Machine-learning estimates, not calculations

compound & symmetry & case & functional & result \\
\hline
In2O3 & Ia-3 & W interstitial carrying total charge +2, bixbyite & ML-HSE06 & migration energy 1.87 eV \\
θ-Al2O3 & - & tellurium replacing an oxygen atom paired with interstitial hydrogen & surrogate HSE06 & stabilization energy of the pair in Te_O(+3) + H_i(+1) → Te_O–H_i(+4) -0.97 eV \\
ZnTe & F-43m & Zr migration by the vacancy mechanism, zinc-blende, on Zn's site, paired with a vacancy of Zn, charge 0 & ML-estimated r2SCAN & migration enthalpy 1.48 eV \\
zinc-blende InP & - & single O atom replacing P paired with a single Lu atom replacing In at nearest-neighbour distance & ML-predicted HSE06 & binding energy (positive if they attract) (Lu_In(0) + O_P(+1) → Lu_In–O_P(+1)) 0.52 eV \\
bulk 2H-WS2 & - & complex of a single Sc atom replacing W and a vacancy left by a missing W atom at nearest-neighbour separation & ML-HSE06 & reaction energy gain for Sc_W(-1) + v_W(0) → Sc_W–v_W(-1) 1.12 eV \\
rutile TiO2 & - & interstitial Ag atoms, q = +3 & estimated r2SCAN & activation energy for migration 0.71 eV \\
monoclinic HfO2 & - & As on Hf's site next to Br on O's site & ML-estimated HSE06 & binding energy (Fermi level at the host's own trapped hole's level) 0.17 eV \\
silicon & - & interstitial Cu next to interstitial O & surrogate HSE06 & binding energy of the pair in charge state 0 0.24 eV \\